{"formula": "ZnMgNa2F6", "sg": "P21/c", "xc": "ML-r2SCAN meta-GGA", "hole effective mass mh* [mₑ]": 6.4}
{"formula": "NbH2F2", "sg": "Immm", "xc": "ML-r2SCAN+rVV10", "hole effective mass mh* [mₑ]": 3.8}